Calculated results with some random noise added

wurtzite AlN, Be_Al-Zn_Al complex by approximate HSE06 => ε(+1/0) above the valence band maximum 0.56 eV
sapphire (Al2O3), nearest-neighbor pair of a Cu interstitial and N in place of one O atom by approximate HSE06 => +1/0 charge-state transition energy above the VBM 3.72 eV
polar orthorhombic HfO2, nitrogen on the oxygen site beside a F_O substitution by approximate HSE06 => 0/-2 thermodynamic level (from VBM) 5.55 eV